The numbers that follow are not calculations or measurements: all are machine-learned estimates of what the specified method would give. Some random noise has been added.

Checked the surrogate HSE06 pairing energy (isolated neutral defects minus neutral pair, positive if bound) for a defect pair in α-Al2O3 with the Pt interstitial next to a single Br atom replacing O and got about 0.24 eV.
Based on surrogate r2SCAN, the film-substrate work of separation (including relaxation, with the impurity remaining on the surface where it is more stable) for the Ir(001)/Al2O3(100) (β-gallia structure) interface after the addition of O at an areal density of 10.7 nm^-2 (remark: not checked against measurements) is estimated at about 0.3 J/m2.
With surrogate HSE06, the interstitial detachment energy (cost of moving the added interstitial far from the cluster, all species neutral) for one Pt atom in an interstitial position held at a cluster of four Bi substituted next to a vacancy in Si (Fd-3m) is 0.38 eV.
According to surrogate r2SCAN+rVV10, the film-substrate work of separation (including relaxation, with the impurity remaining on the surface where it is more stable) for the Pd(111)/corundum-type In2O3(11-20) stack with 1/3 ML of Mg between the layers (remark: this method failed a lab check: a work of adhesion's change between two substrates) equals 2.15 J/m2.
With the surrogate r2SCAN functional, the dopant segregation energy for P at a site normally held by Si in the interfacial region of Ta3Sn/Si(111) (remark: an idealized interface) works out to -0.9 eV.
What does surrogate r2SCAN give for the dopant segregation energy (best interface site relative to the semiconductor interior, negative if the interface is preferred) of a single C atom replacing Si at the interface that Si(111) forms with LaGe (remark: an idealized interface)? -0.4 eV.
[surrogate r2SCAN] The segregation energy for the N-on-Si substitution at an interface site in the MoN/Si(110) stack (remark: an idealized interface) is about -2.0 eV.
As for the La-on-Si substitution and a single H interstitial in adjacent positions in the silicon lattice, the complex binding energy (sum of the two neutral formation energies minus that of the neutral pair) with surrogate HSE06 comes out at about 2.4 eV.
The entry for the C-on-Ge substitution and the S-on-Ge substitution side by side in SiGe, ordered as zinc blende (the real alloy is random) records the surrogate HSE06 pair binding energy (neutral charge states, negative if unbound) as 0.67 eV.
